Estimates, from a fitted model

Each compound, then its ML-estimated nanoindentation hardness [GPa]
NaVSe2 | 2.53
YbGe2Rh2 | 5.8
Zr3CN2 | 19.4
Ag1.97Cu0.03Mg0.88Fe0.12SnS4 | 1.95
IrRuCoFe | 2.82
Hf0.77Ta0.23B | 22.3
HfCu4.85Fe0.15Sn2 | 4.32
VC2Co | 14.4
Pr2As | 3.13
rhombohedral P12Se (R-3m) | 3.47
VOF | 9.0
sodium tetrachloromercurate | 0.373
Ag3O2 | 1.72
Mn7S12Si | 3.36
Ta0.03W0.97B | 30.4
Al3Sn4 | 2.29
Zr0.44V0.56B2 | 25.0
EuNdNaS3 | 2.17
MnCrCoNiRu | 1.99
rhombohedral Se0.05Te3.95Re3 (R-3) | 2.54
LaEuYTe3 | 1.82
LuS12 | 1.14
Sm2Ti1.9Ge0.1O7 | 10.4
Ta3GaRh2 | 8.2
orthorhombic Zr6AlC4 (Cmcm) | 11.1
Ta2RuC | 8.4
Te2Pd3 | 2.43
Ba8Ta5.21GaSi39.79 | 7.0
Zr0.87Y0.13O1.926 | 15.0
Zr0.85Eu0.15 | 1.68
YAgS2 | 1.78
rhombohedral BaAl2GeS6 (R3) | 4.73